compound & space group & theory & vibrational Helmholtz free energy at 50 K [meV per atom] \\
\hline
Cr9In3SnWO6 & Pnnm & ML-DFT (r2SCAN) & 46.8 \\
Ga$_{2}$Te$_{2}$S & Cc, monoclinic & ML-DFT (r2SCAN) & 27.6 \\
BaSr2AuO5 & P4/nmm & ML-DFT (r2SCAN) & 46.1 \\
SiF$_{4}$ & P2$_{1}$/c, monoclinic & ML-r²SCAN+U+rVV10 & 76.1 \\
Al2BiSb & I-42d & ML-r²SCAN+rVV10 & 33.1 \\
Ca$_{2}$AsRh$_{7}$S$_{14}$ & Pmmn, orthorhombic & ML-DFT (r2SCAN) & 45.0 \\
Y$_{2}$HgTe$_{4}$ & Pnma, orthorhombic & ML-DFT (r2SCAN) & 16.4 \\
Ca2Si3S8 & R-3m & ML-r²SCAN+rVV10 & 48.8 \\
RuFe$_{2}$P$_{2}$ & I4/mmm, tetragonal & ML-DFT (r2SCAN) & 49.1 \\
CsK7Pt4O8 & Imma & ML-r²SCAN+rVV10 & 43.7 \\
Ba$_{2}$MnRuO$_{6}$ & C2/m, monoclinic & ML-r²SCAN+U & 55.5 \\
Ca(AsF$_{6}$)F & C2, monoclinic & ML-DFT (r2SCAN) & 60.7 \\
NpPuS$_{3}$ & Pnma, orthorhombic & ML-DFT (r2SCAN) & 29.7 \\
CaZn$_{2}$Ga$_{2}$N$_{4}$ & Cm, monoclinic & ML-DFT (r2SCAN) & 63.2 \\
SrFe2Se3 & Pm & ML-r²SCAN+rVV10 & 26.4 \\
Cu$_{3}$CaPtO$_{6}$ & R$\bar{3}$c, rhombohedral & ML-DFT (r2SCAN) & 62.5 \\
La$_{3}$LuO$_{6}$ & Ia$\bar{3}$, cubic & ML-DFT (r2SCAN) & 49.2 \\
CaBi2GaO6 & Pmc21 & ML-DFT (r2SCAN) & 52.6 \\
Fr$_{2}$Te$_{5}$ & Cmcm, orthorhombic & ML-r²SCAN+rVV10 & 10.4 \\
Ca$_{6}$N$_{2}$Po$_{3}$ & I$\bar{4}$3m, cubic & ML-r²SCAN+rVV10 & 33.9 \\
Cs$_{3}$KMg$_{2}$Ag$_{8}$Au$_{2}$F$_{11}$ & P$\bar{3}$m1, trigonal & ML-DFT (r2SCAN) & 29.2 \\
P$_{2}$S$_{5}$ & C2/c, monoclinic & ML-r²SCAN+rVV10 & 50.7 \\
Mg$_{2}$Ge$_{2}$As$_{3}$P & C2, monoclinic & ML-DFT (r2SCAN) & 38.0 \\
RbSbClF$_{3}$ & P$\bar{1}$, triclinic & ML-DFT (r2SCAN) & 34.5 \\
BaInGaTe4 & P-62m & ML-r²SCAN+rVV10 & 17.4 \\
BaSrZnAsP & Cmc2$_{1}$, orthorhombic & ML-r²SCAN+rVV10 & 24.8 \\
AgCrF$_{6}$ & P$\bar{1}$, triclinic & ML-r²SCAN+U+rVV10 & 54.5 \\
LaAuTe2 & P-421m & ML-r²SCAN+rVV10 & 13.7 \\
Sr2NbN3 & C2/c & ML-DFT (r2SCAN) & 57.1 \\
SrO$_{2}$ & Immm, orthorhombic & ML-DFT (r2SCAN) & 52.8 \\
GaCrO$_{2}$ & Cmce, orthorhombic & ML-DFT (r2SCAN) & 61.3 \\
chalcopyrite-type BeSiP$_{2}$ & - & ML-DFT (r2SCAN) & 71.5 \\